Estimated by a model fitted to DFT

crystal & method & remark & W$_{sep}$ [J m⁻²] \\
\hline
Pm-3n Mo3Ga(111) on Pmmm KAuO2(001) & ML-estimated r2SCAN+rVV10 & this method failed a lab check: work of separation & 0.48 \\
Pm-3m TiIr3(100) on F-43m GaAs(110) & ML-estimated r2SCAN+rVV10 & this method failed a lab check: work of separation & 3.22 \\
tetragonal Zr$_{3}$GeO$_{8}$(101)/cubic CaO(100) interface & ML-estimated r2SCAN+rVV10 & - & 1.27 \\
TiSi$_{2}$(010) (Cmcm)/orthorhombic Ag$_{3}$Sn(001) interface & ML-estimated r2SCAN+rVV10 & - & 2.16 \\
hexagonal TaB$_{2}$(10$\bar{1}$2)/tetragonal ZrS(001) interface & ML-estimated r2SCAN+rVV10 & - & 2.04 \\
monoclinic CuNbO$_{3}$(110)/rhombohedral TlSbTe$_{2}$(10$\bar{1}$4) interface & ML-estimated r2SCAN+rVV10 & - & 0.58 \\
P-4m2 InGaAs2(112) [zincblende (110)] on I-42d CuInSe2(110) & ML-estimated r2SCAN+rVV10 & - & 1.26 \\
Be(0001) on top of HfC(110) & ML-estimated r2SCAN+rVV10 & this method has passed no lab check, and failed one on pairs that react & 3.92 \\
Ti(0001) on Nb2C(0001) (anti-CdI2 structure) & ML-estimated r2SCAN+rVV10 & this method has passed no lab check, and failed one on pairs that react & 4.8 \\
cubic AcH$_{2}$(110)/tetragonal W$_{5}$Si$_{3}$(110) interface & ML-estimated r2SCAN+rVV10 & - & 1.68 \\
cubic ZrB$_{12}$(100)/rhombohedral MgTiO$_{3}$(01$\bar{1}$2) interface & ML-estimated r2SCAN+rVV10 & this method failed a lab check: work of separation & 2.37 \\
cubic InAs(110)/orthorhombic RbO(011) interface & ML-estimated r2SCAN+rVV10 & - & 0.26 \\
Pnma Cr3C(011) on P63/mmc Nb4AlC3(0001) & ML-estimated r2SCAN+rVV10 & - & 4.95 \\
orthorhombic Si$_{2}$N$_{2}$O(100)/rhombohedral GaF$_{3}$(0001) interface & ML-estimated r2SCAN+rVV10 & - & 2.19 \\
P63/mmc WSe2(0001) on R-3m CuAlO2(11-20) & ML-estimated r2SCAN+rVV10 & - & 0.44 \\
cubic V$_{3}$Sn(111)/AlB2-type YSi$_{2}$(11$\bar{2}$0) interface & ML-estimated r2SCAN+rVV10 & - & 3.38 \\
Ce(001) on top of Al-ended Nb$_{2}$AlC(0001) & ML-estimated r2SCAN+rVV10 & this method has passed no lab check, and failed one on pairs that react & 2.66 \\
Fm-3m Co(111) on Fddd TiGe2(001) & ML-estimated r2SCAN+rVV10 & - & 3.83 \\
rock-salt HgPo(100)/tetragonal Ba$_{2}$ZrO$_{4}$(001) interface & ML-estimated r2SCAN+rVV10 & this method failed a lab check: work of separation & 0.62 \\
bcc Li(110)/scheelite CaWO$_{4}$(101) interface & ML-estimated r2SCAN+rVV10 & this method failed a lab check: work of separation & 1.03 \\
Cu(111) on Pd2Si(11−21) (Fe2P structure) & ML-estimated r2SCAN+rVV10 & this method has passed no lab check, and failed one on pairs that react & 2.85 \\
trigonal ZrS$_{2}$(0001)/cubic PbSe(111) interface & ML-estimated r2SCAN+rVV10 & - & 0.28 \\
rhombohedral AgScO$_{2}$(0001)/cubic Si(100) interface & ML-estimated r2SCAN+rVV10 & - & 2.03 \\
Fm-3m Ni(111) on Fm-3m SrTe(100) & ML-estimated r2SCAN+rVV10 & this method failed a lab check: work of separation & 1.3 \\